Within ML-r2SCAN+rVV10 with HSE06 band edges, antimony replacing germanium in Ag2CdGeSe2Te2 (C2, No. 5) (remark: further charges may be stable) is found to have a transition level above valence band (0/-1) of 0.77 eV.